According to ML-r2SCAN+rVV10 with HSE06 band edges, a film of Bi(0001) on La-terminated X1 oxyorthosilicate-type La$_2$SiO$_5$(010) has an electron barrier of 2.9 eV.
At the ML-DFT (r2SCAN) level, Ir$_2$CoSi$_3$ (space group Fmmm) shows a bulk modulus of 229 GPa.
At the ML-r2SCAN and r2SCAN+rVV10 level, niobium(V) oxide (space group Pnma) shows a static permittivity of 22.
According to ML-r2SCAN+rVV10, the cubic ZnSe(100)/cubic BAs(110) interface (remark: this method failed a lab check) has a work of separation of 0.8 J/m².
According to ML-DFT (r2SCAN), Ni alloyed with K (T = 500 K) has a free energy of segregation to grain boundaries of -2.0 eV.
According to ML-DFT (r2SCAN), Si$_{0.95}$Ta$_{0.05}$O$_{1.6}$N$_{0.28}$ glass (remark: a learned potential made the glass) has a predicted gap with tail states of 3.2 eV.
According to ML-r2SCAN+rVV10 with HSE06 band edges, hexagonal Al$_5$C$_3$N(0001) on a monoclinic LuNbO$_4$(010) substrate has a valence offset (film less substrate) of 3.8 eV.
According to ML-hybrid DFT (HSE06), a substitutional Fe impurity at the Mg site (Fe$_\text{Mg}$) in magnesium metasilicate (space group C2/c) (remark: further charges may be stable) has a transition level above valence band (+1/0) of 2.7 eV.
According to ML-DFT (r2SCAN), the (112) surface of BaYAlS4 (space group Cmcm) has an ionization energy of 5.6 eV.
According to ML-r2SCAN with HSE06 band edges, interstitial N (N$_\text{i}$) in Ca$_2$O(CN$_2$) (space group R-3m) (optimal growth conditions for forming the defect) (remark: further charges may be stable) has a formation energy with Fermi level in mid gap of 4.3 eV.
At the ML-r2SCAN with HSE06 band edges level, the MgRh/diamond(111) contact (remark: this method failed a lab check) shows an electron barrier of 4.3 eV.
At the ML-r2SCAN+rVV10 with HSE06 band edges level, tetragonal W$_2$B(001) on cubic Cs$_2$GeF$_6$(110) (remark: this method failed a lab check) shows an electron barrier of 1.7 eV.